Estimates for ideal, clean interfaces

Pt₆Si₅(001) on top of indium monosulfide (101) by surrogate r2SCAN+rVV10 (remark: this method failed a lab check: work of separation) => ideal work of separation (W_sep) 1.55 J m-2
P4/mmm FeNi(100) on I-43d Cu15Si4(110) by surrogate r2SCAN+rVV10 => ideal work of separation (W_sep) 3.74 J m-2
Re(0001) on LiCl(110) (rock salt structure) by surrogate r2SCAN+rVV10 (remark: this method failed a lab check: a work of adhesion's change between two substrates) => separation work 0.5 J m-2
Hf₅Si₃(0001) on top of lead bromide (001) by surrogate r2SCAN+rVV10 (remark: this method failed a lab check: work of separation) => ideal work of separation (W_sep) 1.79 J m-2
lithium(110) on top of aluminum fluoride (10-14) by surrogate r2SCAN+rVV10 (remark: this method failed a lab check: work of separation) => ideal work of separation (W_sep) 1.25 J m-2
Pnnm CuSe2(001) on P42/nmc ZrO2(101) by surrogate r2SCAN+rVV10 (remark: this method failed a lab check: work of separation) => ideal work of separation (W_sep) 0.67 J m-2
Nb₃Se₄(10-10) on top of niobium diantimonide (001) by surrogate r2SCAN+rVV10 => ideal work of separation (W_sep) 1.61 J m-2
V₃S(110) on top of indium bismuthide (001) by surrogate r2SCAN+rVV10 => ideal work of separation (W_sep) 1.24 J m-2